KLi2ThBi2 [P-3m1] / ML-r²SCAN+rVV10 / ΔEf with SOC: -0.66 eV/atom